Machine-learning estimates, not calculations

| crystal | space group | case | method | remark | result |
|---|---|---|---|---|---|
| α-quartz SiO2 | - | Be_Si-V_Si pair | surrogate HSE06 | - | binding energy associated with Be_Si(-2) + v_Si(-4) → Be_Si–v_Si(-6) -3.25 eV |
| β-Ga2O3 | - | interstitial O atom and As substituting for O on neighbouring sites | estimated HSE06 | shallow levels aren't counted | ε(+1/-1) referenced to the valence band edge 3.04 eV |
| β-Si3N4 | P63/m | complex of B at a Si site and C in place of one N atom | estimated HSE06 | - | binding energy (attraction positive) for B_Si(0) + C_N(+1) + h⁺ → B_Si–C_N(+2) 1.6 eV |
| aluminium nitride | - | Sc on the Al site complexed with a vanadium interstitial defect | ML-predicted HSE06 | - | binding energy of the complex for neutral pair from neutral constituents (positive = bound) 0.64 eV |
| quartz-type GeO2 | - | substitutional S on the O sublattice paired with the Ge vacancy | ML-predicted HSE06 | - | Fermi-level-dependent binding energy at the conduction band's bottom 1.49 eV |
| θ-Al2O3 | - | one Nb atom in place of a host Al atom paired with one H atom in an interstitial position at nearest-neighbour distance | estimated HSE06 | - | binding energy (positive if they attract) (Nb_Al(+2) + H_i(+1) → Nb_Al–H_i(+3)) -1 eV |
| InGaZnO4 | P2/m | P_In-Ti_Zn complex, an ordered alloy | estimated HSE06 | - | Fermi-level-dependent binding energy at mid-gap -0.71 eV |
| silicon | - | 1NN complex of Ag at a site normally held by Si with the Ag-on-Si substitution | estimated HSE06 | shallow levels aren't counted | ε(-1/-2) above the valence band maximum 1.05 eV |
| wurtzite ZnO | P63mc | nearest-neighbor pair of Ti replacing a Zn atom and a Cu atom occupying a Zn site | ML-predicted HSE06 | - | binding energy (positive if they attract) (Fermi level at the conduction band's bottom) 0.6 eV |
| monoclinic HfO2 | - | interstitial H atom and interstitial Cu on neighbouring sites | estimated HSE06 | - | binding energy (positive if they attract) (Cu_i(-1) + H_i(-1) → Cu_i–H_i(-2)) 0.15 eV |
| ZrO2 | - | Cr interstitial [+1], tetragonal | ML-estimated r2SCAN | - | migration enthalpy 2.18 eV |
| 4H-SiC | - | P_C-Pd_C pair | estimated HSE06 | shallow levels aren't counted | thermodynamic +1/0 level above the valence band 1.64 eV |
| TiO2 | P42/mnm | Ba_i(+2), rutile | estimated HSE06 | - | energy barrier for diffusion (excluding formation) 1.73 eV |
| 2H-WS2 | P63/mmc | vacancy of S next to interstitial F | surrogate HSE06 | - | binding energy associated with v_S(0) + F_i(-1) → v_S–F_i(-1) 0.78 eV |
| Mo | Im-3m | zinc migration by the vacancy mechanism, bcc, on Mo's site, paired with a vacancy of Mo | ML-predicted r2SCAN | - | migration energy 1.53 eV |
| wurtzite GaN | P63mc | Sr_Ga-Ga_i pair | surrogate HSE06 | - | binding energy (positive if they attract) (Sr_Ga(-1) + Ga_i(+3) → Sr_Ga–Ga_i(+2)) 2.83 eV |
| Ge | Fd-3m | Ga migration by the vacancy mechanism, diamond-cubic, on Ge's site, paired with a vacancy of Ge, charge +1 | estimated r2SCAN | - | diffusion barrier 1.11 eV |
| HfZrO4 | Pc | Li_Zr substitution next to tungsten on the hafnium site, an ordered alloy | ML-predicted HSE06 | shallow levels aren't counted | ε(-1/-2) referenced to the valence band edge 3.66 eV |
| GaAs | F-43m | Re migration by the vacancy mechanism, zinc-blende, on Ga's site, paired with a vacancy of Ga, charge +1 | ML-HSE06 | - | rate-limiting migration barrier 2.45 eV |
| bixbyite In2O3 | - | Si-on-In substitution and one As atom in place of a host O atom side by side | surrogate HSE06 | - | energy lowering upon pairing, As_O(+1) + Si_In(+1) → As_O–Si_In(+2) 1.13 eV |
| zircon, ZrSiO4 | - | nearest-neighbour configuration of Al at a site normally held by Si and B on the Si sublattice | surrogate HSE06 | - | energy lowering upon pairing, Al_Si(-1) + B_Si(-1) → Al_Si–B_Si(-2) -0.22 eV |
| zinc-blende SiGe | - | nearest-neighbor pair of S at a Ge site and substitutional Al on the Si sublattice, an ordered alloy | surrogate HSE06 | - | binding energy when E_F lies at the valence band's top 1.25 eV |
| C | Fd-3m | complex of a single O interstitial and a single Ti atom replacing C at nearest-neighbour separation | surrogate HSE06 | shallow levels aren't counted | transition level below conduction band (0/-2) 1.49 eV |
| hexagonal BN | - | vanadium in an interstitial position next to a Li atom occupying a B lattice site | estimated DFT-HSE06 | - | binding energy (positive = bound) for EF = Ev + Eg/2 3.95 eV |